Machine-learning estimates, not calculations

Task: estimate the ML-HSE result for a vacancy of O next to interstitial vanadium (V, which isn't a vacancy) in α-Al2O3 (R-3c) (remark: shallow levels aren't counted).
Answer: transition level above valence band (+1/0) 5.89 eV

Task: estimate the estimated HSE06 result for a vacant B site in the first coordination shell of the Nb_B substitutional defect in bulk hexagonal BN (remark: shallow levels aren't counted).
Answer: +2/+1 charge-state transition energy above the VBM 0.08 eV

Q: What does ML-HSE06 hybrid DFT give for Ru on C's site next to interstitial vanadium (V, which isn't a vacancy) in 4H-SiC (P63mc) (remark: shallow levels aren't counted)?
A: The transition level above valence band (+1/0) is 2.07 eV.

Q: What does ML-HSE06 give for Mo on Zr's site next to W on Zr's site in monoclinic ZrO2 (remark: shallow levels aren't counted)?
A: The transition level above valence band (+4/+3) is 2.42 eV.